Surrogate-model predictions

- c-Si, nearest-neighbor Cu_{i}–Fe_{i} pair: surrogate HSE06 hybrid DFT binding energy (positive if they attract) (Fermi level at the valence band's top) -0.13 eV
- 4H-SiC, complex of magnesium at the carbon position and vanadium at the silicon position: ML-estimated HSE06 hybrid DFT (remark: shallow levels aren't counted) transition level above valence band (-1/-2) 2.63 eV
- polar orthorhombic HfO2 [Pca21, #29], bromine–vacancy pair moving on the oxygen sublattice, 1+ charge state: estimated r2SCAN meta-GGA migration barrier 3.21 eV
- zinc-blende BN [F-43m, #216], gold diffusing interstitially, 1+ charge state: estimated r2SCAN meta-GGA migration barrier 1.25 eV
- monoclinic ZrO2, nearest-neighbor Ge_{Zr}–Cr_{i} pair: ML-HSE06 hybrid DFT (remark: shallow levels aren't counted) transition level above valence band (0/-1) 3.53 eV
- corundum Al2O3 [R-3c, #167], nitrogen diffusing interstitially, 1- charge state: ML-r2SCAN meta-GGA migration barrier 1.75 eV